crystal	space group	method	bulk modulus of elasticity [GPa]
La3Ga2	P4/mbm	ML-DFT-r2SCAN	45
Ca2Co3IrGa4 intermetallic	#115	ML-DFT-r2SCAN	88
HfSnRh intermetallic	#129	ML-DFT-r2SCAN	143
lanthanum manganese indium selenide (LaMnInSe3)	#7	ML-DFT-r2SCAN	29
lanthanum aluminum vanadium oxide (La2AlVO6)	#14	ML-r2SCAN+U	189
MoCeO4Br	#7	ML-r2SCAN+U	68
Gd2CdGe2	P4/mbm	ML-DFT-r2SCAN	76
Y7Si2Ge2Au23	#223	ML-DFT-r2SCAN	121
Sc4GeS3	Cmmm	ML-DFT-r2SCAN	96
gallium vanadium oxide (GaV2O4)	#141	ML-DFT-r2SCAN	202
bismuth manganese tungsten oxide (BiMnWO6)	#9	ML-r2SCAN+U	85
Sr2CrSn3	R-3m	ML-DFT-r2SCAN	45
MnScP2Se6	#5	ML-r2SCAN+rVV10	24
iridium tin antimonide (Ir6SnSb)	#225	ML-DFT-r2SCAN	282
magnesium titanium nitride (MgTi2N)	#160	ML-DFT-r2SCAN	116
TiSc2GeC3O12	#2	ML-DFT-r2SCAN	87
BaIn2SnTe6	P1	ML-DFT-r2SCAN	17
monoclinic strontium aluminosilicate	#15	ML-DFT-r2SCAN	86
ordered Ba0.25Sr0.75Zn	#44	ML-DFT-r2SCAN	23
NiSb2O6	P-31m	ML-r2SCAN+U	142
In8Sn30As18S6O11	Pmmm	ML-DFT-r2SCAN	49
Sr4InSn intermetallic	#15	ML-DFT-r2SCAN	22
Sr3Au2Al3 intermetallic	#63	ML-DFT-r2SCAN	44
hafnium titanium tungsten carbide (Hf2Ti3W2C7)	#156	ML-DFT-r2SCAN	284